Estimates for ideal, clean interfaces

Task: estimate the estimated r²SCAN+rVV10 result for an orthorhombic SrSn (001)/hexagonal TaS2 (0001) junction.
Answer: ideal work of separation (W_sep) 1.2 J/m2

Q: What does estimated r²SCAN+rVV10 give for Fe(110) on Al2O3(100) (β-gallia structure) (remark: this method failed a lab check: a work of adhesion's change between two substrates)?
A: The separation work is 1.01 J/m2.

Q: What does estimated r²SCAN+rVV10 give for the CoAl (110)/Ni2Si (100) interface (remark: this method has passed no lab check, and failed one on pairs that react)?
A: The separation work is 3.78 J/m2.

Q: What does estimated r²SCAN+rVV10 give for the Cu3Au (111)/Ta2Si (101) interface (remark: this method has passed no lab check, and failed one on pairs that react)?
A: The separation work is 3.54 J/m2.

Task: estimate the estimated r²SCAN+rVV10 result for an orthorhombic ScSi (001)/cubic HoTl (110) junction.
Answer: ideal work of separation (W_sep) 1.97 J/m2

Q: What does estimated r²SCAN+rVV10 give for a hexagonal Sm (0001)/hcp Os (0001) junction?
A: The ideal work of separation (W_sep) is 3.91 J/m2.

Task: estimate the estimated r²SCAN+rVV10 result for a hexagonal Ti2AlC (0001)/cubic Ir (111) junction.
Answer: ideal work of separation (W_sep) 6.31 J/m2

Task: estimate the estimated r²SCAN+rVV10 result for an orthorhombic Ir2Si (001)/M'-GdTaO4 (010) junction (remark: this method failed a lab check: work of separation).
Answer: ideal work of separation (W_sep) 0.96 J/m2